| formula | space group | system | functional | remark | result |
|---|---|---|---|---|---|
| SnCu₅CoGe | Pm | (100) surface | an ML model of the study of adsorption in HSE06+D4 (starting from r2SCAN+rVV10's structures) | - | adsorption energy of S by HSE06+D4 -1.41 eV |
| AlCu₂AcSn₂O₇ | Ima2 | at 300 K | ML-r2SCAN meta-GGA | - | isotopically pure lattice thermal conductivity 1.53 W/(m K) |
| Pd(001)–Zr-terminated orthorhombic perovskite-type CaZrO₃(010) interface | - | - | ML-r2SCAN+rVV10 with HSE06 band edges | - | electron barrier 2.92 eV |
| In₀.₂₅Ga₀.₇₅P/GaP heterostructure on a (001) ZnSe substrate | - | - | ML-HSE06+SOC | this method failed a lab check | electron barrier from the first layer into the second -0.19 eV |
| film of KBr(100) (Fm3̄m) on SrTiO₃(100) (Pm3̄m) | - | - | ML-r2SCAN+rVV10 with HSE06 band edges | - | valence offset (film less substrate) 0.41 eV |
| Sn₂Au₂Sr | C2/m | - | ML-r2SCAN meta-GGA | - | phonon-limited resistivity at 300 K 22.3 μΩ cm |
| Al₂AsN | I4̄2d | - | ML-r2SCAN meta-GGA | - | predicted band gap 1.53 eV |
| amorphous calcium hafnium boron oxide (Ca₀.₆₆Hf₀.₂₄B₀.₁O₁.₂₉) | - | - | ML-r2SCAN+rVV10 | a learned potential made the glass | Young's modulus 82 GPa |
| AlCd₂AgTe₄ | I4̄2m | Al-site Mo | ML-HSE06 hybrid DFT | further charges may be stable | transition level above valence band (0/-1) 1.44 eV |
| UO₂(NO₃)₂·6H₂O | Cmc2₁ | - | ML-r2SCAN+rVV10 | - | hole mass 27.6 m_e |
| amorphous Y₀.₈Zr₀.₂O₁.₁₆N₀.₂₉ deposited on single-layer WS₂ | - | - | ML-r2SCAN with hybrid band edges | a learned potential made the glass; this method failed a lab check | electron barrier 2.69 eV |
| WIrTe₆ | Fm3̄m | - | ML-r2SCAN meta-GGA | - | energy of formation 0.04 eV/atom |